A fitted model's guesses for possibly hypothetical materials (not calculations).

When R-3m PdCoO2(0001) on P63/mmc MoS2(0001) is calculated with ML-r2SCAN+rVV10 with HSE06 band edges (remark: this method failed a lab check), the electron Schottky barrier is 0.6 eV.